Estimated by a model fitted to DFT

formula & functional & remark & result \\
\hline
BaTiF6(11-20) [R-3m] covered by Cs2TeCl6(111) [Fm-3m] & surrogate r²SCAN+rVV10 & - & work of separation (WoS) 0.2 J/m² \\
CdS(110) [F-43m] covered by CuAu(101) [P4/mmm] & surrogate r²SCAN+rVV10 & this method failed a lab check: work of separation & work of separation (WoS) 1 J/m² \\
Pm-3m RuAl(111) on Ibam Ba2ZnBi2(110) & surrogate r²SCAN+rVV10 & this method failed a lab check: work of separation & work of separation (WoS) 2.2 J/m² \\
CdBr2(0001) [P6_3mc] covered by Ta(111) [Im-3m] & surrogate r²SCAN+rVV10 & this method failed a lab check: work of separation & work of separation (WoS) 0.8 J/m² \\
CaMg2N2(0001) [P-3m1] covered by RuO2(100) [P4_2/mnm] & surrogate r²SCAN+rVV10 & this method failed a lab check: work of separation & work of separation (WoS) 1.5 J/m² \\
VNi3(001) [I4/mmm] covered by In(001) [I4/mmm] & surrogate r²SCAN+rVV10 & - & work of separation (WoS) 2.7 J/m² \\
Zr(0001)/Nb2C(0001) (anti-CdI2 type) & surrogate r²SCAN+rVV10 & this method has passed no lab check, and failed one on pairs that react & interfacial cleavage energy 4.5 J/m² \\
CdSe(11-20) [P6_3mc] covered by Nb3Ge(100) [Pm-3n] & surrogate r²SCAN+rVV10 & this method failed a lab check: work of separation & work of separation (WoS) 2 J/m² \\
TaN(10-10) [P-6m2] covered by Bi2Ir2O7(100) [Fd-3m] & surrogate r²SCAN+rVV10 & - & work of separation (WoS) 1.3 J/m² \\
Cmcm TiSi2(021) on Pm-3n Nb3Ge(110) & surrogate r²SCAN+rVV10 & - & work of separation (WoS) 4.1 J/m² \\
V2AlC(0001) [P6_3/mmc] covered by ScGe(111) [Cmcm] & surrogate r²SCAN+rVV10 & - & work of separation (WoS) 3.7 J/m² \\
ZrB2(10-11) [P6/mmm] covered by MoP(10-11) [P-6m2] & surrogate r²SCAN+rVV10 & - & work of separation (WoS) 3.5 J/m² \\